# Machine-learning estimates for possibly hypothetical materials

Q: What does ML-r2SCAN+rVV10 give for Cl$_{9}$F$_{15}$K$_{14}$Mg$_{2}$Sr$_{3}$ (Immm)?
A: The estimated electronic band gap is 5.9 eV.

Task: estimate the ML-HSE06 + spin-orbit coupling result for a Ga$_{0.8125}$Al$_{0.1875}$As$_{0.5625}$Sb$_{0.4375}$/In$_{0.5}$Ga$_{0.5}$As$_{0.6875}$P$_{0.3125}$ heterostructure, (001) orientation, at the in-plane lattice constant of GaAs (remark: this method failed a lab check).
Answer: conduction band offset (second layer relative to the first layer) -0.5 eV

Q: What does ML-DFT (r2SCAN) give for AuGa$_{2}$Sn$_{2}$Sr$_{2}$ (R-3)?
A: The enthalpy of formation is -0.6 eV per atom.

Task: estimate the ML-r2SCAN with HSE06 band edges result for As$_{Si}$ in silicon(IV) oxide (P3$_{2}$21) (remark: further charges may be stable).
Answer: (0/-1) level relative to the valence band maximum 4.4 eV